Machine-learning estimates, not calculations

rhombohedral BaSiF6(11-20)/cubic Li2S(111); ML-r2SCAN+rVV10; interface separation energy 0.4 J m⁻²
monoclinic MoTe2(001)/D03 LaMg3(100); ML-r2SCAN+rVV10; interface separation energy 1.4 J m⁻²
tetragonal CoPt(001)/cubic MgAu(111); ML-r2SCAN+rVV10; interface separation energy 2.9 J m⁻²
hexagonal Pt2B(0001)/hexagonal VB2(10-11); ML-r2SCAN+rVV10; interface separation energy 3.6 J m⁻²